Predictions of a model fitted to DFT for known or invented materials (not first-principles results)

ML-r²SCAN gives the BeTe<sub>2</sub>(111) surface [P4<sub>1</sub>2<sub>1</sub>2] a surface energy of 0.3 J/m2.
ML-r²SCAN+rVV10 with HSE06 band edges gives the CsCl(110) [Pm-3m]/Al<sub>4</sub>C<sub>3</sub>(0001) [R-3m] interface a valence offset (film less substrate) of -3.1 eV.
ML-r²SCAN+rVV10 with HSE06 band edges gives a vacancy on the tellurium sublattice (VTe) in Ba<sub>3</sub>Ho<sub>2</sub>Te<sub>6</sub> [C2/m] (in the growth that favours it most) (remark: further charges may be stable) a formation energy with Fermi level in mid gap of 0.2 eV.
ML-r²SCAN+rVV10 gives bilayer HfPtTe<sub>5</sub> (remark: this method failed a lab check) a work of separation of 0.36 J/m².
ML-r²SCAN gives the (011) surface of MoO2 [Cccm] a work function of 4.8 eV.
ML-r²SCAN+rVV10 gives GeSe<sub>4</sub>Sr<sub>2</sub> [Pnma] a hole mass of 1.4 m_e.
ML-r²SCAN predicts that O<sub>6</sub>RhSbTi [P312] has a mean electron mass of 1.3 m_e.
ML-r²SCAN predicts that the Au<sub>3</sub>Hf<sub>8</sub>La(113) surface [P4/mmm] has a surface energy of 1.7 J/m2.
ML-r²SCAN+rVV10 gives the PoPt<sub>4</sub>S<sub>4</sub>Se<sub>4</sub>Te(011) surface [Pmmm] a work function of 5.2 eV.
an ML model of the study of adsorption in HSE06 (starting from r²SCAN's structures) gives the As<sub>4</sub>BeHg<sub>2</sub>Zn<sub>3</sub>(0001) surface [P-3m1] an adsorption energy of NH3 by HSE06 of -0.7 eV.
ML-r²SCAN+rVV10 predicts that AlAsCr<sub>2</sub>Mg<sub>2</sub>S<sub>8</sub> [P4/nmm] has a hole mass of 1.6 m_e.
ML-r²SCAN+rVV10 predicts that a-Bi<sub>0.53</sub>Al<sub>0.47</sub>O<sub>1.02</sub>N<sub>0.32</sub> (remark: a learned potential made the glass) has a Young's modulus of 81 GPa.
ML-r²SCAN predicts that K2Al2AgBi2F17 [P21] (at 300 K) has an isotopically pure lattice thermal conductivity of 0.7 W/(m K).
ML-r²SCAN+rVV10 gives the CdHgLi<sub>2</sub>S<sub>4</sub>Tl<sub>2</sub>(001) surface [P-4m2] an ionization energy of 4.8 eV.
ML-r²SCAN gives the Al<sub>12</sub>Hf<sub>5</sub>Mo<sub>3</sub>Nb<sub>3</sub>(001) surface [P4<sub>2</sub>/mcm] a work function of 3.9 eV.
ML-r²SCAN predicts that Zn2AgAl [Pbca] has a bulk modulus of 94 GPa.